Estimates from a network trained on simulations for known or invented materials (not simulated directly):

| crystal | theory | remark | result |
|---|---|---|---|
| interface of GaAsP (P fraction 0.125) with Al0.75Ga0.25P0.6875Sb0.3125 grown on GaAs(001) | ML-HSE06 with spin–orbit coupling | this method failed a lab check | conduction-band offset (Al0.75Ga0.25P0.6875Sb0.3125 minus GaAs0.875P0.125) 0.0 eV |
| In0.3125Ga0.6875As0.3125Sb0.6875/AlAs on AlSb(110) | ML-HSE06 with spin–orbit coupling | this method failed a lab check | conduction-band offset (AlAs minus In0.3125Ga0.6875As0.3125Sb0.6875) 0.2 eV |
| interface of InGaP (In fraction 0.25) with GaAsP (P fraction 0.25) grown on GaAs(001) | ML-HSE06 with spin–orbit coupling | this method failed a lab check | conduction-band offset (GaAs0.75P0.25 minus In0.25Ga0.75P) -0.1 eV |
| interface of InAlAs (In fraction 0.1875) with GeSn (Sn fraction 0.09375) grown on Ge(001) | ML-HSE06 with spin–orbit coupling | this method failed a lab check | conduction-band offset (Ge0.90625Sn0.09375 minus In0.1875Al0.8125As) -0.2 eV |
| interface of GaAsP (P fraction 0.4375) with GaAs grown on Ge(110) | ML-HSE06 with spin–orbit coupling | this method failed a lab check | conduction-band offset (GaAs minus GaAs0.5625P0.4375) -0.2 eV |
| interface of InGaAs (In fraction 0.75) with In0.25Al0.75As0.75P0.25 grown on GaAs0.25P0.75(001) | ML-HSE06 with spin–orbit coupling | this method failed a lab check | conduction-band offset (In0.25Al0.75As0.75P0.25 minus In0.75Ga0.25As) 0.4 eV |
| interface of InGaN (In fraction 0.25) with AlGaN (Al fraction 0.125) grown on AlN(0001) | ML-HSE06 with spin–orbit coupling | this method failed a lab check | conduction-band offset (Al0.125Ga0.875N minus In0.25Ga0.75N) 0.9 eV |
| interface of InAlN (In fraction 0.3125) with AlGaN (Al fraction 0.1875) grown on GaN(0001) | ML-HSE06 with spin–orbit coupling | this method failed a lab check | conduction-band offset (Al0.1875Ga0.8125N minus In0.3125Al0.6875N) 0.4 eV |